Estimates, from a fitted model

# ML-estimated linear expansion coefficient [ppm/K]; ML-estimated melting temperature [K]
Ba3InC3N4 14.0 1237
Ba2Sn 20.2 1337
Ni2SiS4 13.4 1334
RbGdBr4 26.8 928
Dy2CdSi2 11.5 1806
V2N0.728C0.182 8.1 2266
Zr2BSe 8.2 2263
InHTe 19.4 541